Estimates, from a fitted model

Columns: ML-estimated Debye temperature θ_D [K]; ML-estimated volume per atom V₀ [Å³]; ML-estimated Young modulus [GPa]; ML-estimated formation energy [eV/atom]; ML-estimated coefficient of thermal conductivity [W/(cm K)]
Zr5Sn0.75In2.25Si: 314, 21, 161, -0.67, 0.097
Ir0.0335Co0.6365C2: 664, 9.3, 246, 0.36, 0.288
MgCl1.96Br0.04: 284, 22, 33.5, -2.2, 0.0373
TiPrGe3: 347, 19.5, 155, -0.74, 0.128
CoSn5Tb: 246, 23, 92, -0.38, 0.181
Cu0.024Li0.276TaS2 (P6_3/mmc, #194): 255, 18.3, 98, -1.3, 0.0286
Mo2YGe2C: 372, 15.9, 214, -0.45, 0.122
Mg2SrAs2: 346, 25, 89, -1.1, 0.058
Na1.3Al0.98Si0.7Ga0.014: 348, 23, 42.0, -0.14, 0.0201
Fe2ZnSe3: 227, 21, 56, -0.51, 0.0346
Sc0.1Er0.9I3: 120, 41, 21.8, -1.5, 0.0071
SSiTi2: 598, 15.0, 217, -1.1, 0.221
HfZrNbVSb: 283, 19.4, 163, -0.49, 0.155
AgHfGe: 307, 17.8, 167, -0.46, 0.111
Ni2EuTe3As4: 210, 23, 72, -0.53, 0.0164
Tl5S3: 103, 28, 20.3, -0.33, 0.0074
Mg2SbTe2 (Pnma, #62): 198, 30, 45.1, -0.71, 0.0122
SrPRh3: 273, 16.7, 147, -0.74, 0.168
W6CCl6: 188, 20, 59, -0.51, 0.0232
AsFSrZn (P4/nmm, #129): 324, 19.3, 82, -2.0, 0.0231
Cr0.52Ir0.48: 439, 13.2, 428, -0.17, 0.445
HfSiRu: 385, 15.5, 292, -1.0, 0.166
Fe2Ca2LiN3: 457, 13.5, 128, -0.78, 0.080
Ru4Cd3SrO12: 435, 11.6, 174, -1.4, 0.0261